Properties predicted by machine learning for known or invented materials (not first-principles results):

ML-r²SCAN+rVV10 predicts that Ba2GaS5Y [Cmc2_1] has a DOS effective mass m*_DOS (holes) of 2.17 m_e.
ML-r²SCAN predicts that BNi4O16Y7 [P2_1/m] has a DOS effective mass m*_DOS (holes) of 4.1 m_e.
ML-r²SCAN+rVV10 predicts that AlAsBrCs [R3m] has a DOS effective mass m*_DOS (holes) of 2.68 m_e.
ML-r²SCAN+U gives Fe3Ni6O18PV2 [R3] a DOS effective mass m*_DOS (holes) of 9.3 m_e.